Task: estimate the ML-r2SCAN+rVV10 result for monolayer WSSe (Se side down) on Cu3Au(111).
Answer: work of separation without relaxation 0.6 J/m²

Task: estimate the ML-HSE06 on a learned potential's paths result for Va_O migration in RbK(NO3)2 [#15] (ion charge: -2, path: the easiest).
Answer: diffusion barrier 0.6 eV

Q: What does ML-r2SCAN meta-GGA give for the amorphous Al$_{2}$O$_{3}$/Ca$_{3}$W interface (remark: a learned potential made the glass; this method failed a lab check)?
A: The effective work function of the metal on the dielectric is 3.3 eV.

Q: What does ML-r2SCAN with HSE06's shift give for melt-quenched amorphous 92.5SiO$_{2}$·4.8Y$_{2}$O$_{3}$·2.7B$_{2}$O$_{3}$ (remark: a learned potential made the glass; this method failed a lab check)?
A: The estimated Tauc gap is 6.9 eV.

Task: estimate the ML-r2SCAN meta-GGA result for the amorphous Al$_{2}$O$_{3}$/Au$_{3}$Pt interface, with 2 O/nm² at the interface (remark: a learned potential made the glass; this method failed a lab check).
Answer: effective work function of the metal on the dielectric 5.9 eV

Task: estimate the ML model of a dielectric-dependent hybrid+SOC result for KTaO3/Sr0.5Ca0.5ZrO3 on CaZrO3(001) (remark: this method failed a lab check).
Answer: band offset CBM(second layer) − CBM(first layer) 1.9 eV

Q: What does ML-r2SCAN meta-GGA give for Zn$_{2}$ZrO$_{4}$ [#12]?
A: The B$_{0}$ is 113 GPa.

Q: What does ML-HSE06 on a learned potential's paths give for diffusion of interstitial Cu in CaCuLaS$_{3}$ [#63] (ion charge: 1, path: the easiest)?
A: The diffusion barrier is 0.4 eV.

Task: estimate the ML-r2SCAN meta-GGA result for Pt$_{2}$Cu$_{3}$(0001) [#166].
Answer: r2SCAN-calculated nitrogen adsorption energy ΔE_N 1.2 eV

Task: estimate the ML-DD-RSH-CAM result for B-site Be in BAl$_{7}$N$_{8}$ [#8] (remark: further charges may be stable).
Answer: (0/−1) level relative to the valence band maximum 1.4 eV

Q: What does ML-r2SCAN meta-GGA give for Yb$_{2}$S [#87]?
A: The shear modulus μ is 29 GPa.

Q: What does ML-HSE06 hybrid DFT give for ScZr$_{2}$N$_{3}$ [#123]?
A: The estimated electronic band gap is 0.0 eV.

Task: estimate the ML-DFT (PBEsol) result for Lu$_{2}$InC [#166].
Answer: estimated electronic band gap 0.0 eV

Q: What does ML-r2SCAN meta-GGA give for Cu3DyO7Ra2 [No. 47]?
A: The plasma energy is 2.2 eV.

Q: What does ML-HSE06 hybrid DFT give for Sm$_{3}$(BO$_{3}$)S$_{3}$(1$\bar{2}$0) [#2] (from the bulk band edges) (remark: 4f levels left out)?
A: The ionization potential (IP) is 5.8 eV.

Task: estimate the ML-r2SCAN meta-GGA result for HfB$_{2}$/CdSe (000$\bar{1}$).
Answer: interfacial energy 0.8 J/m²

Task: estimate the ML-r2SCAN+rVV10 result for Y (0001)/V$_{2}$O$_{5}$ (001) (remark: this method failed a lab check).
Answer: separation work 4.7 J/m²

Task: estimate the ML-r2SCAN meta-GGA result for K$_{2}$Pd$_{4}$U$_{6}$S$_{17}$ [#128].
Answer: CBM effective mass 4 m0

Q: What does ML-r2SCAN+rVV10 with HSE06 band edges give for I4/m Ga2Te5(101) on F-43m BAs(110)?
A: The band offset VBM(film) − VBM(substrate) is -0.4 eV.

Task: estimate the ML-r2SCAN meta-GGA result for Sc$_{2}$MnIn(001) [#123].
Answer: r2SCAN-calculated hydrogen adsorption energy ΔE_H -0.8 eV

Q: What does ML-r2SCAN+rVV10 with HSE06 band edges give for hexagonal InN (0001)B on fluorite CaF$_{2}$ (111)?
A: The band offset VBM(film) − VBM(substrate) is 4.4 eV.

Q: What does ML-HSE06 hybrid DFT give for Na$_{3}$Ca$_{2}$BiO$_{6}$ [#70]?
A: The estimated electronic band gap is 3.3 eV.

Q: What does ML-r2SCAN+rVV10 give for Co$_{4}$Ni$_{9}$As$_{3}$ [#148]?
A: The shear modulus μ is 62 GPa.

Task: estimate the ML-HSE06+SOC result for the In$_{0.4375}$Ga$_{0.5625}$As$_{0.75}$Sb$_{0.25}$/Al$_{0.625}$Ga$_{0.375}$As$_{0.3125}$Sb$_{0.6875}$ heterojunction on InP(001) (remark: this method failed a lab check).
Answer: band offset VBM(first layer) − VBM(second layer) 0.0 eV